{"formula": "Ba2Au17 intermetallic", "sg": "R-3m, rhombohedral", "xc": "ML-r2SCAN", "largest intraband plasma frequency [eV]": 4.36}
{"formula": "Mg6Cu5Ge (magnesium copper germanide)", "sg": "Immm, orthorhombic", "xc": "ML-r2SCAN", "largest intraband plasma frequency [eV]": 6.63}
{"formula": "LaIrGa2 intermetallic", "sg": "Cmcm, orthorhombic", "xc": "ML-r2SCAN", "largest intraband plasma frequency [eV]": 4.53}
{"formula": "Nd3In2Al intermetallic", "sg": "P4/mmm, tetragonal", "xc": "ML-r2SCAN", "largest intraband plasma frequency [eV]": 3.34}
{"formula": "CrGaFeAg8 intermetallic", "sg": "P-1, triclinic", "xc": "ML-r2SCAN", "largest intraband plasma frequency [eV]": 4.69}
{"formula": "Ti3NbNi12 intermetallic", "sg": "P4/mmm, tetragonal", "xc": "ML-r2SCAN", "largest intraband plasma frequency [eV]": 2.69}
{"formula": "YAgBa6 intermetallic", "sg": "P4/mmm, tetragonal", "xc": "ML-r2SCAN", "largest intraband plasma frequency [eV]": 1.77}
{"formula": "MnCuGe", "sg": "R-3c", "xc": "ML-r2SCAN", "largest intraband plasma frequency [eV]": 4.55}
{"formula": "AgGa5 intermetallic", "sg": "Cmmm, orthorhombic", "xc": "ML-r2SCAN", "largest intraband plasma frequency [eV]": 9.93}
{"formula": "Fe3Ir4Zn intermetallic", "sg": "P4/mmm, tetragonal", "xc": "ML-r2SCAN", "largest intraband plasma frequency [eV]": 4.48}
{"formula": "W2Ni3Fe intermetallic", "sg": "P63/mmc, hexagonal", "xc": "ML-r2SCAN", "largest intraband plasma frequency [eV]": 3.27}
{"formula": "MnNi2Al8 intermetallic", "sg": "C2/m, monoclinic", "xc": "ML-r2SCAN", "largest intraband plasma frequency [eV]": 4.08}
{"formula": "Cu3CoSe8 (copper cobalt selenide)", "sg": "C2/c, monoclinic", "xc": "ML-r2SCAN+rVV10", "largest intraband plasma frequency [eV]": 3.12}
{"formula": "La2PrAlNi9Au2", "sg": "C2/m", "xc": "ML-r2SCAN", "largest intraband plasma frequency [eV]": 2.88}
{"formula": "Y2PtGaS (yttrium platinum gallium sulfide)", "sg": "P4/nmm, tetragonal", "xc": "ML-r2SCAN", "largest intraband plasma frequency [eV]": 4.87}
{"formula": "Sr2YAu3 intermetallic", "sg": "Cmmm, orthorhombic", "xc": "ML-r2SCAN", "largest intraband plasma frequency [eV]": 5.01}
{"formula": "Hf6Sc3Ta2Co21Ni3", "sg": "Cm, monoclinic", "xc": "ML-r2SCAN", "largest intraband plasma frequency [eV]": 2.32}
{"formula": "U2NiCuN", "sg": "P4/mmm", "xc": "ML-r2SCAN", "largest intraband plasma frequency [eV]": 2.84}
{"formula": "CeFeSi (cerium iron silicide)", "sg": "P4/nmm, tetragonal", "xc": "ML-r2SCAN", "largest intraband plasma frequency [eV]": 2.39}
{"formula": "VW2Ni3 intermetallic", "sg": "Pmmm, orthorhombic", "xc": "ML-r2SCAN", "largest intraband plasma frequency [eV]": 5.99}
{"formula": "Y2Rh3PdGe4", "sg": "P-4m2", "xc": "ML-r2SCAN", "largest intraband plasma frequency [eV]": 4.69}
{"formula": "Cu4Pt5Ge", "sg": "P4/mmm", "xc": "ML-r2SCAN", "largest intraband plasma frequency [eV]": 6.38}
{"formula": "YNi12P6 (yttrium nickel phosphide)", "sg": "Cmc21, orthorhombic", "xc": "ML-r2SCAN", "largest intraband plasma frequency [eV]": 2.49}
{"formula": "Li6YbTiNi6P7", "sg": "P-6, hexagonal", "xc": "ML-r2SCAN", "largest intraband plasma frequency [eV]": 3.41}